Rough figures, taken from calculations and perturbed at random.

The approximate r2SCAN+rVV10 with HSE06 band edges value of the conduction band discontinuity ΔEc (positive if higher in SiO2) for P41212 SiO2(101) on I-42d AgAlS2(110) is 1.65 eV.
Approximate r2SCAN+rVV10 with HSE06 band edges predicts the conduction band discontinuity ΔEc (positive if higher in Al4C3) for a rhombohedral Al4C3(0001)/tetragonal RbAgO(100) junction to be 1.03 eV.
Property: conduction band discontinuity ΔEc (positive if higher in InI); system: an orthorhombic InI(010)/cubic MgTe2(110) junction; approximate r2SCAN+rVV10 with HSE06 band edges value: -0.4 eV.
Density functional theory with approximate r2SCAN+rVV10 with HSE06 band edges puts the conduction band discontinuity ΔEc (positive if higher in Ba3SiO5) for I4/mcm Ba3SiO5(112) on Fm-3m GeTe(110) at 4.20 eV.
The entry for Cmcm AgCuS(010) on Pbam PbZrO3(100) records the approximate r2SCAN+rVV10 with HSE06 band edges conduction band discontinuity ΔEc (positive if higher in AgCuS) as about -2.0 eV.
The table lists the approximate r2SCAN+rVV10 with HSE06 band edges conduction band discontinuity ΔEc (positive if higher in RbCaF3) for a cubic RbCaF3(100)/cubic LiCl(100) junction as -1.8 eV.
Applied to a mullite-type Bi2Al4O9(010)/cubic BN(110) junction, approximate r2SCAN+rVV10 with HSE06 band edges gives the conduction band discontinuity ΔEc (positive if higher in Bi2Al4O9) as about -2.76 eV.
The approximate r2SCAN+rVV10 with HSE06 band edges data give the conduction band discontinuity ΔEc (positive if higher in Bi2Te2S) for R-3m Bi2Te2S(0001) on F-43m GaP(110) as about -2.0 eV.
The approximate r2SCAN+rVV10 with HSE06 band edges number for the conduction band discontinuity ΔEc (positive if higher in As2Te3) of a monoclinic As2Te3(100)/λ-LaBO3(100) junction is about -3.9 eV.
We consider an orthorhombic Sb2S3(100)/perovskite YScO3(001) junction, for which the approximate r2SCAN+rVV10 with HSE06 band edges conduction band discontinuity ΔEc (positive if higher in Sb2S3) is -3.16 eV.
This section concerns a trigonal CaCd2P2(0001)/rhombohedral MoS2(0001) junction, whose conduction band discontinuity ΔEc (positive if higher in CaCd2P2) in approximate r2SCAN+rVV10 with HSE06 band edges is about 1.18 eV.
Question: For a cubic SrF2(110)/chalcopyrite MgGeP2(100) junction, what is the conduction band discontinuity ΔEc (positive if higher in SrF2) in approximate r2SCAN+rVV10 with HSE06 band edges? Answer: 3.16 eV.
The approximate r2SCAN+rVV10 with HSE06 band edges result for the conduction band discontinuity ΔEc (positive if higher in V2MoO8) of Cmm2 V2MoO8(010) on P63/mmc InSe(0001) is about -1.16 eV.
